ML-r²SCAN+rVV10 gives BiAlCe in No. 216 a ρ_calc of 6.98 g/cm³.

ML-r2SCAN predicts that Pt13Sn3Co2Sr3 in No. 155 has a ρ_calc of 13.6 g/cm³.